BiOI monolayer in contact with As(0001) was studied in ML-r2SCAN+rVV10 with HSE06 band edges (remark: this method failed a lab check), where its Schottky barrier to the conduction band equals -0.18 eV.
Within ML-r2SCAN+rVV10 with HSE06 band edges, PdS2 monolayer in contact with PdBi2 (remark: this method failed a lab check) is found to have a Schottky barrier to the conduction band of 0.40 eV.
arsenene monolayer in contact with Ag(110) was studied in ML-r2SCAN+rVV10 with HSE06 band edges (remark: this method failed a lab check), where its Schottky barrier to the conduction band equals 0.50 eV.
Within ML-r2SCAN+rVV10 with HSE06 band edges, monolayer SnS2 on Al(100) (remark: this method failed a lab check) is found to have a Schottky barrier to the conduction band of 0.71 eV.
WSSe monolayer (S side down) in contact with Zr(10-10) was studied in ML-r2SCAN+rVV10 with HSE06 band edges (remark: this method failed a lab check), where its Schottky barrier to the conduction band equals 0.83 eV.
Within ML-r2SCAN+rVV10 with HSE06 band edges, SnS monolayer in contact with Ta(111) (remark: this method failed a lab check) is found to have a Schottky barrier to the conduction band of 0.95 eV.
Within ML-r2SCAN+rVV10 with HSE06 band edges, SnS monolayer in contact with NiTe2 (remark: this method failed a lab check) is found to have a Schottky barrier to the conduction band of 1.24 eV.
Within ML-r2SCAN+rVV10 with HSE06 band edges, BiOCl monolayer in contact with TaS2 (remark: this method failed a lab check) is found to have a Schottky barrier to the conduction band of 1.42 eV.
Within ML-r2SCAN+rVV10 with HSE06 band edges, HfSe2 monolayer in contact with Sn(100) (remark: this method failed a lab check) is found to have a Schottky barrier to the conduction band of 0.23 eV.
Within ML-r2SCAN+rVV10 with HSE06 band edges, monolayer HfSe2 on ZrSiS (remark: this method failed a lab check) is found to have a Schottky barrier to the conduction band of 0.28 eV.
Within ML-r2SCAN+rVV10 with HSE06 band edges, ZrSe3 monolayer in contact with Co(10-10) (remark: this method failed a lab check) is found to have a Schottky barrier to the conduction band of 0.22 eV.
monolayer HfSe2 on Mg(10-10) was studied in ML-r2SCAN+rVV10 with HSE06 band edges (remark: this method failed a lab check), where its Schottky barrier to the conduction band equals 0.16 eV.